Machine-learning estimates, not calculations

Task: estimate the ML-estimated r²SCAN+rVV10 result for SrNb4O6(001)/Cr(100).
Answer: work of separation W_sep 2.7 J m⁻²

Q: What does ML-estimated r²SCAN+rVV10 give for La(111) on N-ended Ta2N(0001) (ε-Fe2N structure) (remark: this method has passed no lab check, and failed one on pairs that react)?
A: The work of separation W_sep is 3.1 J m⁻².